To the reader: each result here is what a machine-learned model estimates the named functional would give, not a calculation or measurement. Some random noise has been added.

For a system consisting of interstitial manganese at an interface site in the WNi₄ (relaxed from COD 1523560)/Si(111) stack (remark: an idealized interface), the ML-estimated DFT (r2SCAN) minimum segregation energy (interface minus semiconductor interior, at the most favourable site) is -1.6 eV.
The ML-estimated DFT (r2SCAN) functional places the segregation energy (dopant energy at the best interface site minus that inside the semiconductor) for lithium at an interstitial site at the interface of Mo₃Ge (A15) on Ge(110) (remark: an idealized interface) at about -0.8 eV.
The minimum segregation energy (interface minus semiconductor interior, at the most favourable site) for a single titanium interstitial at the SiGe(100) face beneath a layer of V₃Si (A15) (remark: an idealized interface), according to ML-estimated DFT (r2SCAN), is -2.1 eV.
In the case of the beryllium-on-Si substitution where Pt₇Cu meets Si(110) (remark: an idealized interface), the segregation energy (negative when the best interface site is more stable than a site inside the semiconductor) from ML-estimated DFT (r2SCAN) is -1.4 eV.
The table lists the ML-estimated DFT (r2SCAN) interface segregation energy (referenced to the dopant inside the semiconductor, negative if the best interface site attracts it) for a single arsenic atom replacing Si in the interfacial region of Yb/SiGe(100) (remark: an idealized interface) as -2.4 eV.
With the ML-estimated DFT (r2SCAN) functional, the interface segregation energy for zinc at an interstitial site at the Si(110) face beneath a layer of SrSi (remark: an idealized interface) works out to -2.2 eV.
The ML-estimated DFT (r2SCAN) bulk-to-interface segregation energy for substitutional carbon at the plane of contact between PdGe and Ge(100) (remark: an idealized interface) is -0.3 eV.
The ML-estimated DFT (r2SCAN) prediction for the best-site segregation energy (interface minus semiconductor interior) of indium on a host lattice site placed at the Mg-on-Si(100) interface (remark: an idealized interface) is -1.5 eV.
The ML-estimated DFT (r2SCAN) number for the segregation energy of an interface between V₂B₃ and Si(100) containing the magnesium-on-Si substitution (remark: an idealized interface) is about -3.33 eV.
Estimated segregation energy (minimum dopant energy over interface sites minus its energy within the semiconductor) for the Yb (fcc)/Si(100) heterointerface hosting substitutional magnesium (remark: an idealized interface) (ML-estimated DFT (r2SCAN)): about -2.7 eV.
The interface segregation energy (referenced to the dopant inside the semiconductor, negative if the best interface site attracts it) that ML-estimated DFT (r2SCAN) assigns to one tin atom in place of a host Ge atom at the plane of contact between Ir₂Si (Co2Si type) and Ge(100) (remark: an idealized interface) is -0.43 eV.
For LaSi (FeB type) on Ge(110) with carbon on a host lattice site at the interface (remark: an idealized interface), the ML-estimated DFT (r2SCAN) segregation energy (best interface site versus semiconductor bulk, negative values favour pile-up) is about -0.94 eV.
The ML-estimated DFT (r2SCAN) functional places the best-site segregation energy for Hf₅Si₃ on Ge(110) with sulfur on a host lattice site at the interface (remark: an idealized interface) at -3.9 eV.
